Estimated by a model fitted to DFT

## cubic BN, 0 state of Se_N–V_N pair
ML-predicted r2SCAN results
migration barrier: 7.54 eV

## Si2N2O (Cmc21), ruthenium migration by the interstitial mechanism, orthorhombic, charge 0
surrogate r2SCAN results
activation energy for migration: 0.72 eV

## Y2O3, B interstitial, q = -1, bixbyite
ML-predicted HSE06 results
migration barrier: 1.94 eV

## SiC (F-43m), Zn hopping via vacancies, 3C, on C's site, paired with a vacancy of C, charge 0
surrogate r2SCAN results
migration barrier: 5.52 eV

## quartz-type GeO2, P interstitial in the +1 charge state
surrogate r2SCAN results
migration barrier: 1.44 eV

## SiO2, diffusing C interstitials carrying total charge -2, α-quartz
ML-estimated r2SCAN results
migration energy: 1.99 eV